{"compound": "SiGe (001) with a Mg₂Er overlayer", "method": "ML-r2SCAN with HSE06 band edges", "remark": "this method failed a lab check; 4f levels left out", "electron barrier [eV]": 0.3}
{"compound": "H-terminated diamond (110) with an IrGa overlayer", "method": "ML-r2SCAN with HSE06 band edges", "remark": "this method failed a lab check", "electron barrier [eV]": 4.9}
{"compound": "InGaAs₂ (001) with a La₃Se₄ overlayer", "method": "ML-r2SCAN with HSE06 band edges", "remark": "this method failed a lab check", "electron barrier [eV]": -0.3}
{"compound": "4H-SiC (0001) with a Zr₃Au overlayer", "method": "ML-r2SCAN with HSE06 band edges", "remark": "this method failed a lab check", "electron barrier [eV]": 1.1}